Crystal & Space group & Method & Negative ratio of transverse to axial strain \\
\hline
AmBa5Cu2I3O17 & P2_1, #4 & ML-r2SCAN meta-GGA & 0.300 \\